Calculated results with some random noise added

corundum (alumina), Ca-on-Al substitution complexed with a Hf-on-Al substitution | approximate HSE06 | E(+/0) - E_VBM 0.81 eV
baddeleyite (zirconia), Sr-on-Zr substitution complexed with a missing O atom | approximate HSE06 (remark: the host may rearrange around Sr_Zr(0)) | pairing energy for neutral defects (> 0 is attractive) 6.66 eV
baddeleyite-type hafnium oxide, Si-on-Hf substitution complexed with a W-on-Hf substitution | approximate HSE06 (remark: some electrons of Si_Hf(-2) may be the host's own) | pairing energy for Si_{Hf}²⁻ + W_{Hf}⁻ + e⁻ → (Si_{Hf}–W_{Hf})⁴⁻ (> 0 is attractive) -0.09 eV
HZO [Pc, #7], C-on-O substitution complexed with a Ga-on-Hf substitution, an ordered alloy | approximate HSE06 (remark: the host may rearrange around C_O–Ga_Hf(+5); C_O–Ga_Hf(+5) may not be converged; the host may rearrange around C_O(+6); C_O(+6) may not be converged) | pairing energy for C_{O}⁶⁺ + Ga_{Hf}⁻ → (C_{O}–Ga_{Hf})⁵⁺ (> 0 is attractive) 2.98 eV
InGaZnO4 [P2/m], N on O's site next to Sn on In's site, an ordered alloy | approximate HSE06 | pairing energy for neutral defects (> 0 is attractive) 1 eV
wurtzite AlN [P63mc], Ga on Al's site next to interstitial N | approximate HSE06 | E(+/0) - E_VBM 2.16 eV
4H-silicon carbide [P6₃mc, #186], Ga-on-Si substitution complexed with the O interstitial | approximate HSE06 | pairing energy for Ga_{Si}⁻ + Oᵢ⁺ → (Ga_{Si}–Oᵢ)⁰ (> 0 is attractive) 1 eV
α-quartz germanium dioxide, Y-on-Ge substitution complexed with the H interstitial | approximate HSE06 | E(+/0) - E_VBM 1.35 eV